Machine-learning estimates, not calculations

- orthorhombic La3TaO7(110) with an orthorhombic NiSi(001) overlayer: estimated r²SCAN+rVV10 (remark: this method failed a lab check: work of separation) work of separation 1.38 J/m^2
- cubic HfN(100) with a tetragonal NbP(001) overlayer: estimated r²SCAN+rVV10 work of separation 5.13 J/m^2